Machine-learning estimates, not calculations

compound & method & work of separation W$_{sep}$ [J m⁻²] \\
\hline
Ni(111)/NiAl(111) junction & ML-predicted r2SCAN+rVV10 & 4.05 \\
RuGa$_{2}$(010)/ZnAl$_{2}$Te$_{4}$(100) junction & ML-predicted r2SCAN+rVV10 & 0.92 \\